Learned estimates of DFT results for real and hypothetical materials (not simulated directly).

[ML-r2SCAN] tetragonal Nb1 Pd9 Tl2 in P4/mmm, no. 123: sunlight absorbed by an opaque piece = 36.5 %
[ML-r2SCAN] orthorhombic Co1 Te1 Zn1 in Pnma, no. 62: sunlight absorbed by an opaque piece = 52.4 %